Machine-learning estimates, not calculations

At the estimated HSE06 level, a nearest-neighbor pair of B on the Si site and As at a Si site in 3C-SiC [F-43m] shows a binding energy with pair and constituents neutral of 2.35 eV.